According to ML-DFT (r2SCAN), tetragonal Pt$_{9}$ScSi$_{2}$ (I4$_{1}$/amd) has an estimated electronic band gap of 0.00 eV.